Machine-learning estimates for real and hypothetical materials (not simulated directly):

At the ML-r2SCAN+rVV10 and r2SCAN level, ordered In₀.₅Al₀.₅Se₀.₅S₀.₅ (P3m1, No. 156) shows a largest longitudinal g of 104 mV m/N.
According to ML-r2SCAN+rVV10 and r2SCAN, Ba₄Ga₄GeSe₁₂ (P4̄2₁c, No. 114) has a largest longitudinal g of 33 mV m/N.
At the ML-r²SCAN level, KLiSiO₃ (Pmn2₁, No. 31) shows a largest longitudinal g of 73 mV m/N.
According to ML-r²SCAN, GeZr₃O₈ (P1, No. 1) has a largest longitudinal g of 63 mV m/N.
At the ML-PBEsol+U level, PdMnF4 (Cmc21) shows a largest longitudinal g of 114 mV m/N.
At the ML-r2SCAN+rVV10 and r2SCAN level, Si₃P₄ (P4̄3m, No. 215) shows a largest longitudinal g of 14 mV m/N.
At the ML-r²SCAN level, Gd3Sb5O12 (I-43m) shows a largest longitudinal g of 21 mV m/N.
At the ML-r2SCAN+U and PBEsol+U level, SrPrIrO6 (Cmm2) shows a largest longitudinal g of 49 mV m/N.
According to ML-r²SCAN, ordered InGe₀.₅Si₀.₅ (I4̄2d, No. 122) has a largest longitudinal g of 4 mV m/N.
At the ML-r²SCAN level, copper cerium selenide (Cu₄CeSe₄) (I4̄2m, No. 121) shows a largest longitudinal g of 8 mV m/N.
At the ML-r2SCAN+U and HSE06 level, PMoO₄ (I4₁md, No. 109) shows a largest longitudinal g of 26 mV m/N.
According to ML-r²SCAN, ordered Cd₀.₅Zn₀.₅S (Pna2₁, No. 33) has a largest longitudinal g of 65 mV m/N.
At the ML-r2SCAN+rVV10 and r2SCAN level, TeAg₂SiSe₄ (I222, No. 23) shows a largest longitudinal g of 140 mV m/N.
At the ML-r²SCAN level, La4Sn3O12 (P1) shows a largest longitudinal g of 55 mV m/N.
According to ML-r²SCAN, La₂P₃N₇ (P4̄2₁m, No. 113) has a largest longitudinal g of 17 mV m/N.
According to ML-r2SCAN+rVV10 and r2SCAN, FrHoSiS₄ (P2₁2₁2₁, No. 19) has a largest longitudinal g of 3 mV m/N.
At the ML-r²SCAN level, NbOICl₂ (C2, No. 5) shows a largest longitudinal g of 189 mV m/N.
At the ML-r²SCAN level, CaCd₂GeO₅ (P4̄, No. 81) shows a largest longitudinal g of 137 mV m/N.
At the ML-r2SCAN and HSE06 level, Cd4BeS5 (I-4) shows a largest longitudinal g of 58 mV m/N.
According to ML-r²SCAN, gallium orthoniobate (GaNbO₄) (I4̄, No. 82) has a largest longitudinal g of 200 mV m/N.
According to ML-r²SCAN, Li₂VCuPdO₈ (P4̄2₁m, No. 113) has a largest longitudinal g of 24 mV m/N.
At the ML-r²SCAN level, ordered Sn₀.₂₅Ge₀.₂₅Si₀.₅ (I4̄2d, No. 122) shows a largest longitudinal g of 0 mV m/N.
According to ML-r2SCAN+rVV10 and HSE06, AgTaP₂Se₆ (P1, No. 1) has a largest longitudinal g of 58 mV m/N.
At the ML-r²SCAN level, magnesium tin arsenide (MgSnAs₂) (I4̄2d, No. 122) shows a largest longitudinal g of 10 mV m/N.
At the ML-r²SCAN level, MgTiRhGa intermetallic (F4̄3m, No. 216) shows a largest longitudinal g of 10 mV m/N.
At the ML-r2SCAN+U and HSE06 level, CaLaMnSnO₆ (P1, No. 1) shows a largest longitudinal g of 13 mV m/N.
According to ML-r²SCAN, Ca₃Ac₂MgBi₂O₁₂ (P3m1, No. 156) has a largest longitudinal g of 23 mV m/N.
At the ML-r²SCAN level, ordered Mg₀.₅Cd₀.₅BeSe₂ (I4̄2m, No. 121) shows a largest longitudinal g of 20 mV m/N.
At the ML-r²SCAN level, Cu₃AlGeS₅ (P1, No. 1) shows a largest longitudinal g of 14 mV m/N.
At the ML-r²SCAN level, calcium lanthanum tantalum nitride (Ca₂LaTaN₄) (Pmn2₁, No. 31) shows a largest longitudinal g of 259 mV m/N.
According to ML-r2SCAN+rVV10 and r2SCAN, ordered CaSe₀.₇₅S₀.₂₅ (Pmn2₁, No. 31) has a largest longitudinal g of 173 mV m/N.
At the ML-r²SCAN level, Sm3NbO7 (C2221) shows a largest longitudinal g of 6 mV m/N.